Learned estimates of DFT results (not simulated directly):

a-ZrO₂ with a crystalline Hf₃SrN₄ metal gate, interfacial oxygen 7 nm⁻² by ML-r2SCAN (remark: a learned potential made the glass) → rigid work of separation 4.48 J/m²
a-Al₂O₃ with a crystalline Ta₃AlC₄ metal gate, interfacial oxygen 7 nm⁻² by ML-r2SCAN (remark: a learned potential made the glass) → rigid work of separation 1.77 J/m²
a-HfO₂ with a Cr₃W metal gate by ML-r2SCAN (remark: a learned potential made the glass) → rigid work of separation 3.09 J/m²
a-HfO₂ with a crystalline W₃OsN₄ metal gate, interfacial oxygen 2 nm⁻² by ML-r2SCAN (remark: a learned potential made the glass) → rigid work of separation 2.40 J/m²
a-Al₂O₃ with a PbW metal gate by ML-r2SCAN (remark: a learned potential made the glass) → rigid work of separation 0.28 J/m²
a-ZrO₂ with an Al₃Mo metal gate, interfacial oxygen 4.5 nm⁻² by ML-r2SCAN (remark: a learned potential made the glass) → rigid work of separation 2.83 J/m²
a-Al₂O₃ with a MnTa metal gate, interfacial oxygen 4.5 nm⁻² by ML-r2SCAN (remark: a learned potential made the glass) → rigid work of separation 2.44 J/m²
a-Al₂O₃ with a largely disordered Au₃Sr metal gate, interfacial oxygen 4.5 nm⁻² by ML-r2SCAN (remark: a learned potential made the glass) → rigid work of separation 2.44 J/m²
a-Al₂O₃ with a Nb₃Pt metal gate, interfacial oxygen 2 nm⁻² by ML-r2SCAN (remark: a learned potential made the glass) → rigid work of separation 2.67 J/m²
AgTi on amorphous Al2O3 with 7 O/nm² between them by ML-r2SCAN (remark: a learned potential made the glass) → rigid work of separation 2.85 J/m²
crystalline WPt on amorphous Al2O3 with 2 O/nm² between them by ML-r2SCAN (remark: a learned potential made the glass) → rigid work of separation 2.24 J/m²
AlBe on amorphous ZrO2 by ML-r2SCAN (remark: a learned potential made the glass) → rigid work of separation 2.55 J/m²
a-HfO₂ with a Ru₃Cr metal gate by ML-r2SCAN (remark: a learned potential made the glass) → rigid work of separation 2.24 J/m²
a-HfSiO₄ with a crystalline Zr₃Nb metal gate by ML-r2SCAN (remark: a learned potential made the glass) → rigid work of separation 3.07 J/m²
GaV on amorphous Al2O3 with 2 O/nm² between them by ML-r2SCAN (remark: a learned potential made the glass) → rigid work of separation 1.37 J/m²
RuNb on amorphous Al2O3 by ML-r2SCAN (remark: a learned potential made the glass) → rigid work of separation 2.45 J/m²
crystalline Rh3Ti on amorphous ZrO2 with 4.5 O/nm² between them by ML-r2SCAN (remark: a learned potential made the glass) → rigid work of separation 3.81 J/m²
Ba3In on amorphous HfO2 by ML-r2SCAN (remark: a learned potential made the glass) → rigid work of separation 2.35 J/m²
a-HfO₂ with a Hf₃Au metal gate by ML-r2SCAN (remark: a learned potential made the glass) → rigid work of separation 3.59 J/m²
a-Al₂O₃ with a Zr₃Cd metal gate, interfacial oxygen 2 nm⁻² by ML-r2SCAN (remark: a learned potential made the glass) → rigid work of separation 2.72 J/m²
a-HfO₂ with a Mg₃Ba metal gate, interfacial oxygen 2 nm⁻² by ML-r2SCAN (remark: a learned potential made the glass) → rigid work of separation 2.40 J/m²
a-ZrO₂ with a Tc metal gate by ML-r2SCAN (remark: a learned potential made the glass) → rigid work of separation 2.80 J/m²
a-HfSiO₄ with a Sr₃Fe metal gate by ML-r2SCAN (remark: a learned potential made the glass) → rigid work of separation 2.55 J/m²
a-HfSiO₄ with a ScZr metal gate, interfacial oxygen 7 nm⁻² by ML-r2SCAN (remark: a learned potential made the glass) → rigid work of separation 2.37 J/m²
BePd on amorphous Al2O3 with 2 O/nm² between them by ML-r2SCAN (remark: a learned potential made the glass) → rigid work of separation 2.73 J/m²
Ni3Zn on amorphous Al2O3 by ML-r2SCAN (remark: a learned potential made the glass) → rigid work of separation 1.28 J/m²
a-HfSiO₄ with a crystalline Ti₃HfC₄ metal gate, interfacial oxygen 2 nm⁻² by ML-r2SCAN (remark: a learned potential made the glass) → rigid work of separation 2.66 J/m²
crystalline Nb3HfN4 on amorphous ZrO2 by ML-r2SCAN (remark: a learned potential made the glass) → rigid work of separation 2.34 J/m²
a-Al₂O₃ with a BaV metal gate by ML-r2SCAN (remark: a learned potential made the glass) → rigid work of separation 2.27 J/m²
CoTc on amorphous SiO2 by ML-r2SCAN (remark: a learned potential made the glass) → rigid work of separation 1.18 J/m²
a-HfO₂ with a Ni₃Au metal gate by ML-r2SCAN (remark: a learned potential made the glass) → rigid work of separation 1.30 J/m²
a-HfO₂ with a Nb₃Sb metal gate by ML-r2SCAN (remark: a learned potential made the glass) → rigid work of separation 1.19 J/m²